Q: What does ML-r2SCAN+rVV10 with HSE06 band edges give for Ce incorporated on the Cd sublattice in SnCdCu2Te4 (space group #82) (in the growth that favours it most) (remark: further charges may be stable)?
A: The formation energy for E_F in the middle of the band gap is 1.7 eV.